Estimated by a model fitted to DFT

{"compound": "wurtzite AlN", "system": "Cr_i defect directly beside one Sr atom in place of a host Al atom", "method": "surrogate HSE06", "pair binding energy for a Fermi level at the conduction band's bottom [eV]": 0.31}
{"compound": "β-Si3N4", "system": "complex of Sc in place of one Si atom and Y at a Si site", "method": "ML-predicted HSE06", "remark": "shallow levels aren't counted", "transition level below conduction band (-1/-2) [eV]": 4.14}